compound; symmetry; functional; result
In3V2Si3; Immm; ML-r2SCAN meta-GGA; elastic shear modulus 40.7 GPa
LaMg6Zn4; #187; ML-r2SCAN meta-GGA; heat of formation -0.17 eV per atom
KNdSe2; R-3m; ML-r²SCAN+rVV10; m_h* 0.81 m₀
Cs2Sc2Sb2O7; #164; ML-r²SCAN, quasi-harmonic to first order; mean linear thermal expansion coefficient at room temperature from r2SCAN 9.7 ppm/°C